Rough figures, taken from calculations and perturbed at random.

Using approximate r²SCAN, we find that the 2D migration barrier in the (0 0 1) plane for diffusion of the Cl_{O}-Vac_{O} complex in lanthanum sesquioxide (La₂O₃) (P3̄m1, No. 164, hexagonal, 3+ charge state) (remark: The guest and the vacancy have formal charges of one sign, so they may repel, and be kept together only by the definition; In r2SCAN a form with the empty site further from the guest, or the host further rearranged, lies up to 0.2 eV below the lowest compact form) is 1.0 eV.
If you need the barrier height for holes going from Ge to Si₀.₆₂₅Ge₀.₃₇₅ for Ge/Si0.625Ge0.375 on Si(001), approximate HSE06+SOC gives about 0.71 eV.
Within the approximate r²SCAN (VASP, relaxed, force limit: 0.01) approximation, the change in n-type Schottky barrier height for Sb for Si in plane 3 (site 2, with 4 Si as neighbours) at a contact of amorphous Ti0.62Si0.38 on Si, sample 2 takes the value -0.3 eV.
Q: What is the approximate r²SCAN interface segregation energy with respect to a bulk-like site in Al₀.₂₅Ga₀.₇₅As for Cd in place of Al or Ga at the interface of Al0.25Ga0.75As on GaAs(001) (0.78×10¹⁴ per cm²)? A: about 0.0 eV.
With exchange and correlation described by approximate r²SCAN, the binding energy (energy released on pairing) for Au_{Si}× + Sb_{Si}• -> (Au_{Si}-Sb_{Si})• for Au on Si's site next to Sb on Si's site in diamond cubic Si (Fd-3m) is 0.43 eV.
Turning to Cu migration by the vacancy mechanism in NiSi (Pnma, orthorhombic, on Ni's site, paired with a vacancy of Ni), the approximate r²SCAN upper-bound estimate of the three-dimensional migration energy barrier amounts to about 2.68 eV.
